crystalline Zr3Nb on amorphous Al2O3 by ML-DFT-r2SCAN (remark: a learned potential made the glass) => unrelaxed work of adhesion 3.98 J/m²
crystalline Zr3TaC4/amorphous ZrO2 by ML-DFT-r2SCAN (remark: a learned potential made the glass) => unrelaxed work of adhesion 1.98 J/m²
IrTi/amorphous SiO2 by ML-DFT-r2SCAN (remark: a learned potential made the glass) => unrelaxed work of adhesion 2.03 J/m²
crystalline W3Ca/amorphous ZrO2 by ML-DFT-r2SCAN (remark: a learned potential made the glass) => unrelaxed work of adhesion 3.64 J/m²
crystalline Mo3TiC4/amorphous SiO2 by ML-DFT-r2SCAN (remark: a learned potential made the glass) => unrelaxed work of adhesion 0.50 J/m²
Sb3Ti/amorphous SiO2 by ML-DFT-r2SCAN (remark: a learned potential made the glass) => unrelaxed work of adhesion 0.08 J/m²
crystalline AgTi/amorphous ZrO2 by ML-DFT-r2SCAN (remark: a learned potential made the glass) => unrelaxed work of adhesion 3.15 J/m²
Sb3Ru/amorphous SiO2 by ML-DFT-r2SCAN (remark: a learned potential made the glass) => unrelaxed work of adhesion 0.04 J/m²
Hf3W/amorphous HfO2, with 7 interfacial O atoms per nm² by ML-DFT-r2SCAN (remark: a learned potential made the glass) => unrelaxed work of adhesion 3.17 J/m²
FeW/amorphous HfO2 by ML-DFT-r2SCAN (remark: a learned potential made the glass) => unrelaxed work of adhesion 2.93 J/m²
Ta3Ru/amorphous ZrO2, with 4.5 interfacial O atoms per nm² by ML-DFT-r2SCAN (remark: a learned potential made the glass) => unrelaxed work of adhesion 3.63 J/m²
Cu3Tc/amorphous ZrO2, with 2 interfacial O atoms per nm² by ML-DFT-r2SCAN (remark: a learned potential made the glass) => unrelaxed work of adhesion 2.12 J/m²
ScSb/amorphous ZrO2 by ML-DFT-r2SCAN (remark: a learned potential made the glass) => unrelaxed work of adhesion 2.05 J/m²
Pt3Ba on amorphous Al2O3 by ML-DFT-r2SCAN (remark: a learned potential made the glass) => unrelaxed work of adhesion 1.24 J/m²
HfAg/amorphous Al2O3 by ML-DFT-r2SCAN (remark: a learned potential made the glass) => unrelaxed work of adhesion 1.51 J/m²
Tc3Ru on amorphous ZrO2 by ML-DFT-r2SCAN (remark: a learned potential made the glass) => unrelaxed work of adhesion 2.60 J/m²